# Machine-learning estimates for known or invented materials

[ML-r²SCAN] NaCu4 [I4/m, #87]: wavelength of the dip in R(λ) = 463 nm
[ML-r²SCAN] Sc2Al5CdCuAu11 [P-6m2]: wavelength of the dip in R(λ) = 482 nm
[ML-r²SCAN] AgCu4Y5 [P4/mmm, #123]: wavelength of the dip in R(λ) = 433 nm
[ML-r²SCAN] CaRh2Au3 [P6/mmm]: wavelength of the dip in R(λ) = 480 nm
[ML-r²SCAN] Sn3ZnPd4Y2 [P-4m2, #115]: wavelength of the dip in R(λ) = 437 nm
[ML-r²SCAN] Hf2MgAlN [P4/mmm]: wavelength of the dip in R(λ) = 658 nm
[ML-r²SCAN] CoScHf2 [P4/mmm, #123]: wavelength of the dip in R(λ) = 466 nm
[ML-r²SCAN] O2Mg3Sn2 [R-3m, #166]: wavelength of the dip in R(λ) = 518 nm
[ML-r2SCAN+rVV10] Bi2Al4Sc4As2P3S [R-3m, #166]: wavelength of the dip in R(λ) = 576 nm
[ML-r²SCAN] Rh5Ru6Sc [Immm, #71]: wavelength of the dip in R(λ) = 456 nm
[ML-r2SCAN+rVV10] Th4CSb2 [I4/mmm, #139]: wavelength of the dip in R(λ) = 559 nm
[ML-r²SCAN] Pt4PdCa2Sb3 [P-4m2, #115]: wavelength of the dip in R(λ) = 533 nm